| Compound | Method | Result |
|---|---|---|
| Cs2S3(010)/Cu2GeS3(010) junction | ML-r2SCAN+rVV10 with HSE06 band edges | valence band lineup (Cs2S3 measured from Cu2GeS3) 0.0 eV |
| trigonal Si3N4(10-10)/SnTe(100) junction | ML-r2SCAN+rVV10 with HSE06 band edges | valence band lineup (Si3N4 measured from SnTe) -2.6 eV |
| Cu2ZnSiTe4(110)/CdBr2(0001) [4H polytype] junction | ML-r2SCAN+rVV10 with HSE06 band edges | valence band lineup (Cu2ZnSiTe4 measured from CdBr2) 3.0 eV |
| MoO3(100)/HfGeTe4(010) junction | ML-r2SCAN+rVV10 with HSE06 band edges | valence band lineup (MoO3 measured from HfGeTe4) -3.0 eV |
| LiOH(001)/Si(100) junction, fit 3 | ML-r2SCAN+rVV10 with HSE06 band edges | valence band lineup (LiOH measured from Si) -1.5 eV |
| Y2O3(110)/Ge(111) junction, fit 2 | ML-r2SCAN+rVV10 with HSE06 band edges | valence band lineup (Y2O3 measured from Ge) -3.7 eV |
| FeSi(100)/La2Si2O7(001) junction | ML-r2SCAN+rVV10 with HSE06 band edges | valence band lineup (FeSi measured from La2Si2O7) 3.0 eV |
| hexagonal CdSe(10-10)/BeSe(110) junction | ML-r2SCAN+rVV10 with HSE06 band edges | valence band lineup (CdSe measured from BeSe) 0.1 eV |